Read every value below as a machine-learned estimate of what the stated method would give, not as a calculation or measurement. Some random noise has been added.

ML-estimated HSE06 puts the defect-defect binding energy for a pair of adjacent defects in zinc-blende GaAs comprising Nb at an interstitial site and one Sr atom in place of a host Ga atom (remark: all defects neutral) at 2.1 eV.
Entry for a pair of adjacent defects in InGaZnO4 comprising the N-on-O substitution and Ca substituting for Zn: ML-estimated HSE06 complex binding energy (sum of the two neutral formation energies minus that of the neutral pair) = 0.1 eV.
For an added N atom on top of the layer and a single C atom replacing Mo side by side in monolayer MoS2, ML-estimated HSE06 gives the pair dissociation energy (energy needed to split the neutral pair into isolated neutral defects) as 2.3 eV.
The entry for Al at an interstitial site at the plane of contact between Y and Si(001) (remark: an idealized interface) records the ML-estimated r2SCAN interface segregation energy (referenced to the dopant inside the semiconductor, negative if the best interface site attracts it) as about -2.0 eV.
The entry for the Ag(111)/Ru-ended RuSi(111) (caesium chloride structure) interface with 3.4e14 atoms/cm² of C (remark: not checked against measurements) records the ML-estimated r2SCAN relaxed film-substrate work of separation as 1.86 J/m2.
If you need the cluster binding energy (isolated neutral vacancy and dopants minus the neutral cluster) for the Bi2InV cluster in Si, ML-estimated HSE06 gives 5.4 eV.
Next is one F atom adsorbed on the sheet adjacent to the Si-on-W substitution in monolayer WS2, where ML-estimated HSE06 puts the binding energy (neutral pair relative to its separate neutral parts, positive if bound) at 1.6 eV.
ML-estimated r2SCAN puts the relaxed work of adhesion for a layer of TiN(001) on a substrate of Mo2C(111) (ζ-Fe2N structure) with 7.5 C atoms per square nanometre sandwiched between them (remark: not checked against measurements) at 1.2 J/m².
The ML-estimated HSE06 value of the binding energy (separated minus paired, all defects neutral) for a substitutional Be atom in the first coordination shell of a single vacancy in Si is 1.5 eV.
